Estimates, from a fitted model

# ML-estimated band gap [electronvolts]; ML-estimated mean atomic volume [Å³/atom]; ML-estimated highest phonon frequency [cm^-1]; ML-estimated heat of formation [eV/atom]; ML-estimated modulus of compression [GPa]
Y0.5La1.5O3 (No. 206): 5.03 17.4 556 -3.8 120
KBiSe0.25S1.75: 1.18 28 263 -0.8 35
Ba2C(NCl)2: 4.77 23 1693 -1.8 41
La2Cl5: 2.27 27 248 -2.6 36
P0.95N0.05: 0.94 21 793 -0.01 26
ZnSbSe3: 1.48 26 254 -0.42 31
BaIn2SnS6: 2.14 25 359 -1.1 37
In0.1P0.5Ga0.9As0.5: 1.89 22 364 -0.45 78
Cu0.45Ag0.5GaSe2: 1.65 23 256 -0.54 58
I0.76F0.24: 1.52 36 365 -0.49 9
Ba0.08BiPb0.92BrO2: 2.55 21 499 -1.3 48
RbEuCdTe3: 1.53 37 165 -1.2 20
Sr3Al3Si2SbO14: 5.69 12.9 1036 -3.2 110
MoSe1.85Te0.15: 1.43 20 358 -0.73 49
Eu2MnGe2Se0.05S5.95O: 2.37 23 586 -1.5 50
Na4Si0.85Sn0.15Se4: 2.66 26 433 -1.1 23